Estimated by a model fitted to DFT

ML-predicted r2SCAN run on rock-salt MgO, As_int in charge state 0 finished: long-range migration barrier = 0.49 eV
estimated r2SCAN run on Y3Al5O12 [Ia-3d], substitutional S on the O sublattice diffusing with a O vacancy [+2], garnet finished: energy barrier for diffusion (excluding formation) = 1.81 eV
estimated HSE06 run on SnO [P4/nmm], Ge interstitial in charge state 0, tetragonal finished: rate-limiting migration barrier = 0.85 eV
ML-predicted r2SCAN run on BN [P63/mmc], Pd migration by the interstitial mechanism, hexagonal, charge +1 finished: hopping barrier for long-range diffusion = 0.21 eV
ML-estimated r2SCAN run on Al2O3 [C2/m], migration of interstitial Re, θ-phase, charge +1 finished: hopping barrier for long-range diffusion = 0.85 eV
ML-HSE06 run on wurtzite BeO, -2 state of vacancy-assisted S on O sites (with V_O) finished: energy barrier for diffusion (excluding formation) = 5.7 eV
ML-r2SCAN run on TaN [P-6m2], W hopping via vacancies, WC-type, on N's site, paired with a vacancy of N finished: migration barrier = 4.85 eV
ML-estimated r2SCAN run on In2O3 [Ia-3], Re hopping via vacancies, bixbyite, on In's site, paired with a vacancy of In, charge +1 finished: long-range migration barrier = 3.23 eV
ML-r2SCAN run on GeO2, In interstitial with charge +1, rutile finished: kinetic barrier to long-range diffusion = 0.74 eV
estimated r2SCAN run on bixbyite Sc2O3, substitutional Te on the O sublattice diffusing with a O vacancy carrying total charge -2 finished: kinetic barrier to long-range diffusion = 3.35 eV
surrogate r2SCAN run on WS2 [P63/mmc], As interstitial in the +1 charge state, bulk 2H finished: long-range migration barrier = 0.99 eV
surrogate r2SCAN run on AlAs [F-43m], Cd migration by the vacancy mechanism, zinc-blende, on Al's site, paired with a vacancy of Al, charge -4 finished: migration barrier = 1.87 eV
ML-predicted r2SCAN run on zinc-blende GaP, Na on the Ga site paired with a Ga vacancy, q = -5 finished: diffusion barrier = 2.18 eV
estimated r2SCAN run on Y2O3, Cu atom at an interstitial site with charge +2, bixbyite finished: activation energy for migration = 0.87 eV
ML-predicted r2SCAN run on rhombohedral YOF, Ru interstitial, q = +1 finished: migration barrier = 1.99 eV
ML-predicted r2SCAN run on Ni [Fm-3m], vacancy-mediated Sb_Ni (V_Ni partner), fcc finished: hopping barrier for long-range diffusion = 1.3 eV